According to an ML model of the study of a defect (r²SCAN+rVV10, against HSE06's band edges, with one trapped carrier's self-interaction removed), an O substitutional on Te (OTe) in Cd4TeSe3 (Pmm2) (remark: further charges may be stable) has an E_f(defect) at EF = (EV + EC)/2 for the most favorable chemical potentials of 0.96 eV.
According to ML-r²SCAN with HSE06 band edges, an In substitutional on Sn (InSn) in KAcSnO4 (I4mm) (in the growth environment that most promotes this defect) (remark: further charges may be stable) has a formation energy ΔEf with the Fermi level at the center of the bandgap of -0.07 eV.
According to an ML model of the study of a defect (r²SCAN, against HSE06's band edges), a N interstitial (N_i) in BaVSe4 (Pc) (remark: further charges may be stable) has an E_f(defect) at EF = (EV + EC)/2 for the most favorable chemical potentials of 2.66 eV.
According to ML-r²SCAN+rVV10 with HSE06 band edges, the Mn vacancy (VMn) in Mg3MnSe4 (P2/c) (in the growth environment that most promotes this defect) (remark: further charges may be stable) has a formation energy ΔEf with the Fermi level at the center of the bandgap of -0.32 eV.